compound, space group, system, functional, result
BaO2Te, #113, -, ML-r²SCAN and r²SCAN+rVV10, static dielectric constant 14.8
CaZn3, Cmcm, "neutral Ca vacancy, Ca-rich", ML-r2SCAN meta-GGA, formation energy 2.36 eV